Machine-learning estimates, not calculations

Crystal  Method  Remark  Work of interfacial separation [J/m²]
tetragonal copper dialuminide (110) on hexagonal NdGa2(0001)  ML-r2SCAN+rVV10  -  2.55
antiperovskite Ti3AlC(100) on tetragonal Mo3B2(201)  ML-r2SCAN+rVV10  -  4.22
tetragonal niobium phosphide (001) on orthorhombic distrontium silicide (100)  ML-r2SCAN+rVV10  this method failed a lab check: work of separation  2.17
D022 NbGa3(101) on hexagonal Y5Ge3(10-10)  ML-r2SCAN+rVV10  -  2.69